Surrogate-model predictions

Within ML-DFT-HSE06, Ge on Si's site next to a vacancy of C in 3C-SiC in F-43m is found to have an E_b (isolated defects minus complex) for E_F at midgap of 0.43 eV. Within surrogate DFT-HSE06, Cr on Si's site next to Ga on Si's site in diamond cubic Si in Fd-3m is found to have an E_b (isolated defects minus complex) for E_F at midgap of 0.78 eV. Si on the O site complexed with a native O interstitial (Si_O–Oᵢ) in monoclinic hafnium dioxide in #14 was studied in estimated DFT-HSE06, where its E_b (isolated defects minus complex) for E_F at midgap equals 4.47 eV.